Formula & Theory & Remark & Static dielectric constant ε_0 \\
\hline
SnO₂–GeO₂–In₂O₃ glass (68.5 mol% SnO₂, 22.8 mol% GeO₂, 8.7 mol% In₂O₃) & ML-DFT-r2SCAN & a learned potential made the glass & 13.8 \\